Machine-learning estimates, not calculations

ML-estimated r2SCAN predicts that the interstitial Co atom [+3] in 4H-SiC has a hopping barrier for long-range diffusion of 3.02 eV.
ML-predicted HSE06 predicts that Sr on the Hf site paired with an extra, interstitial Cu atom in polar orthorhombic HfO2 has a neutral binding energy of 6.12 eV.
ML-estimated HSE06 gives vacancy-assisted As on N sites (with V_N) [+3] in AlN (wurtzite) a migration barrier of 3.33 eV.